Values estimated by a neural network for real and hypothetical materials.

Task: estimate the ML-r²SCAN+rVV10 result for CoB(110)/BaSiN<sub>2</sub>(010) (remark: this method failed a lab check).
Answer: work of separation (WoS) 0.98 J/m^2

Task: estimate the ML-r²SCAN+rVV10 result for Cmcm YGe3(010) on I4/mcm Zr2Ni(110) (remark: this method failed a lab check).
Answer: work of separation (WoS) 4.35 J/m^2

Q: What does ML-r²SCAN+rVV10 give for SrN<sub>2</sub>O<sub>6</sub>(100)/NaInSe<sub>2</sub>(01-12) (remark: this method failed a lab check)?
A: The work of separation (WoS) is 0.28 J/m^2.

Task: estimate the ML-r²SCAN+rVV10 result for CsO(010)/SrMg<sub>2</sub>As<sub>2</sub>(0001) (remark: this method failed a lab check).
Answer: work of separation (WoS) 0.70 J/m^2